Rough figures, taken from calculations and perturbed at random

{"compound": "wurtzite GaN", "system": "Zn on the Ga site beside C substituting for N", "method": "approximate HSE06", "+4/-1 ionization level above the VBM [eV]": 1.09}
{"compound": "Hf0.5Zr0.5O2 in hafnia's polar orthorhombic form, with Hf and Zr in alternate (001) planes", "system": "nearest-neighbour pair of substitutional Al on the Zr site and Si substituting for Hf", "method": "approximate HSE06", "remark": "the host may rearrange around Al_Zr–Si_Hf(+1)", "transition level above valence band (+1/0) [eV]": 1.07}
{"compound": "monoclinic ZrO2", "space_group": "P21/c", "system": "complex of an Al_Zr substitution and Ga at a Zr site", "method": "approximate HSE06", "remark": "the host may rearrange around Al_Zr–Ga_Zr(+1)", "+1/0 charge-state transition energy above the VBM [eV]": 0.43}
{"compound": "monoclinic HfO2", "space_group": "P21/c", "system": "Sn on the Hf sublattice next to the Sr-on-Hf substitution", "method": "approximate HSE06", "remark": "the host may rearrange around Sn_Hf–Sr_Hf(+1); a lower state of Sn_Hf–Sr_Hf(+1) may be missing; the host may rearrange around Sr_Hf(+1)", "binding energy associated with Sn_Hf(0) + Sr_Hf(+1) → Sn_Hf–Sr_Hf(+1) [eV]": 0.88}
{"compound": "rock-salt ZrN", "system": "C in interstitial configuration", "method": "approximate r2SCAN", "kinetic barrier to long-range diffusion (in all three dimensions) [eV]": 1.97}
{"compound": "α-Al2O3", "system": "F substituting for O paired with Hf on the Al site", "method": "approximate HSE06", "transition level above valence band (+2/+1) [eV]": 5.8}
{"compound": "β-Si3N4", "system": "P-on-Si substitution as a nearest neighbour of P at a site normally held by Si", "method": "approximate HSE06", "remark": "some electrons of P_Si–P_Si(-4) may be the host's own; P_Si–P_Si(-4) may not be converged; some electrons of P_Si(-3) may be the host's own", "energy lowering upon pairing, P_Si(-3) + P_Si(-1) → P_Si–P_Si(-4) [eV]": -0.31}
{"compound": "hexagonal La2O3", "system": "nearest-neighbor pair of an extra, interstitial H atom and Ge at a La site", "method": "approximate HSE06", "remark": "some electrons of Ge_La–H_i(-3) may be the host's own; the host may rearrange around Ge_La–H_i(-3)", "defect-pair binding energy for Ge_La(-2) + H_i(-1) → Ge_La–H_i(-3) [eV]": -0.4}
{"compound": "4H-SiC", "system": "nearest-neighbour configuration of C on the Si sublattice and the F_C substitutional defect", "method": "approximate HSE06", "E(-1/-3) − E_VBM [eV]": 2.82}
{"compound": "2H-MoS2", "space_group": "P63/mmc", "system": "N on S's site next to Se on S's site", "method": "approximate HSE06", "remark": "N_S–Se_S(-1) has its parts in two layers", "binding energy with the Fermi level at the conduction band's bottom [eV]": 0.22}
{"compound": "HfSiO4", "space_group": "I41/amd", "system": "complex of P at a Si site and substitutional Y on the Hf sublattice", "method": "approximate HSE06", "+1/0 level, VBM-referenced [eV]": 0.29}
{"compound": "c-Si", "system": "Al_Si-V_Si complex", "method": "approximate HSE06", "+1/0 level relative to the VBM [eV]": 0.42}
{"compound": "rock-salt MgO", "system": "complex of Ga in place of one Mg atom and a H interstitial", "method": "approximate HSE06", "complex binding energy with E_F at mid-gap [eV]": -0.3}